Q: What does ML-r2SCAN+rVV10 give for As1 Li2 Na1 (#225)?
A: The predicted E_gap is 1.61 eV.

Task: estimate the ML-GGA-PBEsol result for a (021)-oriented surface of Re1 Si2 (#63).
Answer: work function Φ 4.90 eV